Read every value below as a machine-learned estimate of what the stated method would give, not as a calculation or measurement. Some random noise has been added.

For the pair binding energy of interstitial Mn paired with Ni occupying one Al site at nearest-neighbour distance in AlAs (remark: all defects neutral), ML-predicted HSE06 yields 1.11 eV.
If you need the binding energy (drop in energy from two distant neutral defects to one neutral pair) for the first-neighbour pair formed by an added Fe atom on top of the layer and the P-on-Se substitution in monolayer WSe2, ML-predicted HSE06 gives 1.91 eV.
ML-predicted HSE06 | CaF2 (Fm-3m) containing a single O interstitial and the Nb_i defect as nearest neighbours | binding energy (separated minus paired, all defects neutral) | about 7.8 eV
ML-predicted HSE06 neutral complex binding energy for a complex of Pd at a site normally held by Ca and interstitial N at nearest-neighbour separation in CaF2: 7.08 eV.
The neutral complex binding energy that ML-predicted HSE06 assigns to a pair of adjacent defects in Si2N2O (Cmc21) comprising a single Re atom replacing Si and a vacant Si site is about 5.2 eV.
For a system consisting of a complex of As occupying one Ge site and a single N interstitial at nearest-neighbour separation in GeO2 (P42/mnm), the ML-predicted HSE06 binding energy (neutral pair relative to its separate neutral parts, positive if bound) is 2.3 eV.
The ML-predicted HSE06 value of the defect-pair binding energy for ZrO2 with the S interstitial sitting right next to vanadium at a site normally held by Zr (remark: all defects neutral) is 4.2 eV.
The short answer is that the ML-predicted HSE06 defect-pair binding energy for the nearest-neighbour pair of Zn occupying one Ge site and an extra S atom between lattice sites in GeO2 (P3121) (remark: all defects neutral) is 4.4 eV.
For reference, the ML-predicted HSE06 neutral binding energy (referenced to the two isolated neutral defects, positive if pairing is favoured) for θ-Al2O3 containing Ni at an interstitial site and substitutional Li on the Al site as nearest neighbours is 6.59 eV.
With exchange and correlation described by ML-predicted HSE06, the association energy (energy released on pairing, with all species neutral) for a single Mn atom replacing Ga and the As-on-Sb substitution on neighbouring sites in GaSb (F-43m) is 0.5 eV.
Checked the ML-predicted HSE06 binding energy (energy released when two neutral defects form a neutral pair) for a pair of adjacent defects in BN (F-43m) comprising an extra Ru atom between lattice sites and H at an interstitial site and got 2.4 eV.
For a system consisting of the 1NN complex of Sb at a site normally held by O with Cl on the O sublattice in monoclinic ZrO2 (remark: all defects neutral), the ML-predicted HSE06 pair binding energy is 2.9 eV.
System: a pair of adjacent defects in crystalline InGaZnO4, with Ga and Zn ordered in rows comprising Se substituting for O and Ag at an interstitial site; functional: ML-predicted HSE06; pairing energy (isolated neutral defects minus neutral pair, positive if bound): about 0.4 eV.
In the ML-predicted HSE06 description of substitutional Sc on the Cd site in the first coordination shell of the As-on-Te substitution in zinc-blende CdTe, the binding energy (cost of moving the two defects far apart, all species neutral) is about 1.6 eV.
Estimated defect-pair binding energy for a single W adatom and a single Hf adatom on neighbouring sites in monolayer MoS2 (remark: all defects neutral) (ML-predicted HSE06): 2.1 eV.
At the ML-predicted HSE06 level, the binding energy (cost of moving the two defects far apart, all species neutral) for an extra Cu atom between lattice sites directly beside the Mn interstitial in bixbyite Y2O3 is 0.4 eV.
